Every entry in this file is a machine-learned estimate of what the listed functional would return, not a calculated or measured result. Some random noise has been added.

The segregation energy (dopant energy at the best interface site minus that inside the semiconductor) for the HfSi/SiGe(001) interface with a substitutional As atom (remark: an idealized interface), according to ML-estimated r2SCAN, is -1.3 eV.
Method: ML-estimated r2SCAN+rVV10; property: impurity-modified work of separation; structure: the NiAl(110)/LiAlO2(100) (γ-LiAlO2 structure) interface after the addition of 2.3 N atoms per square nanometre (remark: this method failed a lab check: a work of adhesion's change between two substrates); value: 0.53 J/m2.
This section concerns an interstitial S atom located at the Si(001)/amorphous Al0.6Nd0.4O1.5 boundary (remark: an idealized interface; a learned potential made the glass), whose segregation energy (minimum dopant energy over interface sites minus its energy within the semiconductor) in ML-estimated r2SCAN is -2.6 eV.
This section concerns a single Au interstitial added to a vacancy decorated with four B on adjacent substitutional sites in silicon (remark: all defects neutral), whose incremental interstitial binding energy in ML-estimated HSE06 is about 4.4 eV.
The short answer is that the ML-estimated HSE06 defect-defect binding energy for a pair of adjacent defects in hexagonal La2O3 comprising one As atom in place of a host O atom and Cd on the La sublattice (remark: all defects neutral) is 1.1 eV.
The ML-estimated HSE06 value of the binding energy (energy released when two neutral defects form a neutral pair) for Cr at a site normally held by Ge and a substitutional Zn atom side by side in Ge is -0.1 eV.
For one Li atom in an interstitial position placed at the Sc3Si5-on-Si(001) interface (remark: an idealized interface), we find the ML-estimated r2SCAN interface segregation energy (lowest-energy interface site minus semiconductor bulk site) to be about 0.1 eV.
The ML-estimated HSE06 number for the neutral-state binding energy of the S_O substitutional defect adjacent to the V_O defect in HfO2 (Pca21) is about 0.6 eV.
The ML-estimated HSE06 binding energy (neutral pair relative to its separate neutral parts, positive if bound) for the 1NN complex of a single Mn interstitial with the P-on-Si substitution in SiGe (F-43m) is about 0.75 eV.
If ML-estimated HSE06 is used for substitutional Ga on the Ti site adjacent to a single Fe interstitial in anatase TiO2, the resulting pair dissociation energy (energy needed to split the neutral pair into isolated neutral defects) is 3.2 eV.
We consider La occupying one Si site and Br occupying one Ge site side by side in SiGe (F-43m), for which the ML-estimated HSE06 pairing energy (isolated neutral defects minus neutral pair, positive if bound) is about 3.6 eV.
System: the nearest-neighbour configuration of an interstitial Ag atom and a single Ni atom replacing Ge in Ge; functional: ML-estimated HSE06; binding energy (separated minus paired, all defects neutral): 1.7 eV.
According to ML-estimated r2SCAN, the relaxed adhesion energy (work per area to split the interface, minimized over which surface keeps the impurity) for the Mo(110)/NbC(001) (rock salt structure) interface after the addition of B at a dose of 1.0e15 cm^-2 (remark: not checked against measurements) equals 3.1 J/m².
The work of adhesion (energy per area to part the interface into relaxed surfaces, leaving the impurity where the energy is lower) for the Ni(001)-on-SrO-ended cubic perovskite-type SrTiO3(001) interface carrying 1.2e15 atoms/cm² of Mg (remark: this method failed a lab check: a work of adhesion's change between two substrates), according to ML-estimated r2SCAN+rVV10, is 0.9 J/m².
Density functional theory with ML-estimated HSE06 puts the binding energy (cost of moving the two defects far apart, all species neutral) for Ca occupying one Ge site and Be on a host lattice site on neighbouring sites in germanium at 1.5 eV.
